Machine-learning estimates for known or invented materials (not simulated directly):

| Formula | Space group | Case | Functional | Remark | Result |
|---|---|---|---|---|---|
| Tl3SmP2S8 | P21, monoclinic | - | ML-r2SCAN+rVV10 | 4f levels left out | predicted least direct gap slope with log volume 2.22 eV |
| intermetallic La2Ag6Zn | P-3m1, trigonal | - | ML-r2SCAN meta-GGA | - | resistivity times mean free path along worst axis 18.3 ×10⁻¹⁶ Ω m² |
| zinc selenide ZnSe | P63mc, hexagonal | Zn-on-Se antisite (Zn_Se) | ML-r2SCAN with HSE06 band edges | further charges may be stable | transition level below conduction band (0/-1) 0.30 eV |
| cobalt manganese oxide Co5MnO6 | C2/m, monoclinic | - | ML-r2SCAN+U and HSE06 | - | birefringence 0.042 |
| Li2MgMo2Se3S | P31m | - | ML-r2SCAN+rVV10 and r2SCAN | - | hole polaron binding 29 meV |
| PCl3 | P63, hexagonal | - | ML-r2SCAN meta-GGA | - | density 1.92 g/cm³ |
| Ge2WO5 | C2221, orthorhombic | - | ML-r2SCAN meta-GGA | - | volume 15.0 Å³ per atom |
| Sn6As2Te | C2/m, monoclinic | - | ML-r2SCAN meta-GGA | - | resistivity times mean free path along worst axis 57 ×10⁻¹⁶ Ω m² |
| zirconium titanium vanadium boride Zr2Ti3VB4 | P4/mbm, tetragonal | - | ML-r2SCAN meta-GGA | - | cohesive energy with spin-orbit coupling 6.12 eV/atom |
| zirconium vanadium nickel oxide ZrV2Ni9O15 | Immm, orthorhombic | - | ML-r2SCAN+U and HSE06 | - | highest polar longitudinal frequency 728 cm-1 |
| molybdenum cobalt iridium germanide Mo2CoIrGe2 | Pm, monoclinic | - | ML-r2SCAN+SOC | - | conduction spin splitting 0.1 meV |
| Nd3CuGeSe7 | P63, hexagonal | - | ML-r2SCAN shifted to the HSE06 gap | - | onset of direct absorption at 1 per μm 2.44 eV |
| SnGeF6 | P21, monoclinic | - | ML-r2SCAN meta-GGA | - | strongest infrared line 533 cm-1 |
| titanium gallium oxide Ti5Ga3O | P63/mcm, hexagonal | - | ML-r2SCAN meta-GGA | - | resistivity times mean free path along worst axis 37.3 ×10⁻¹⁶ Ω m² |
| Gd2Cr3O12 | I41/a | - | ML-r2SCAN shifted to the HSE06 gap | - | direct absorption at 589 nm 0.0 per μm |
| C10H16MgO10 | P-1, triclinic | - | ML-r2SCAN+U+rVV10 and HSE06 | - | electronic polarisability 25.6 Å³ per formula unit |
| AgBO2 | Cc, monoclinic | - | ML-r2SCAN meta-GGA | - | highest polar longitudinal frequency 1517 cm-1 |
| C13H19F2NO5 | P-1, triclinic | - | ML-r2SCAN+rVV10 | - | predicted least direct gap 3.44 eV |
| B5P5H24Se30O2 | P-1, triclinic | - | ML-r2SCAN+rVV10 shifted to the HSE06 gap | - | onset of direct absorption at 1 per μm 2.78 eV |
| intermetallic La4CuBa | I4mm, tetragonal | - | ML-r2SCAN meta-GGA | - | elastic constant (C44) 14.1 GPa |
| Ca2GaAlO5 | Cmc21 | - | ML-r2SCAN+U | - | zero point energy 69.6 meV/atom |
| intermetallic NiCu2Zn5 | C2, monoclinic | - | ML-r2SCAN meta-GGA | - | permittivity at 633 nm (ε2) 13.7 |
| Ti12Ir3Si | Pm-3m | - | ML-r2SCAN meta-GGA | - | plasmonic quality −ε1/ε2 at 633 nm 0.20 |
| Fe7CoBi7PtSe14F20 | C2/c, monoclinic | at 300 K | ML-r2SCAN+U | - | lattice thermal conductivity 0.98 W/(m K) |
| calcium oxide Ca15O28 | P-1, triclinic | - | ML-r2SCAN+U shifted to the HSE06 gap | - | predicted onset above band gap 0.275 eV |
| Ta3V3CrAsSe6 | Cm | - | ML-r2SCAN meta-GGA | - | interband ε2 (2 eV) 12.5 |
| calcium aluminum sulfide CaAl2S4 | P4/nbm, tetragonal | at 300 K | ML-r2SCAN+rVV10 | - | lattice thermal conductivity in 100 nm grains 3.20 W/(m K) |
| Ag2GeIrTe4 | P2/m, monoclinic | - | ML-r2SCAN+rVV10 | - | permittivity at 633 nm (ε1) 7.5 |
| Y5PZn4 | P4/mmm | - | ML-r2SCAN meta-GGA | - | elastic constant (C11) 111 GPa |
| CeSe2Cl2 | C2/m, monoclinic | - | ML-r2SCAN+SOC | - | conduction spin splitting coefficient α 0.0000 eV Å |
| intermetallic PrPdSn2 | Cmcm, orthorhombic | - | ML-r2SCAN meta-GGA | - | interband ε2 (1.5 eV) 20.9 |
| Ca2HfZrTe2O12 | I-43m, cubic | - | ML-HSE06 hybrid DFT | - | predicted band gap with spin-orbit coupling 4.79 eV |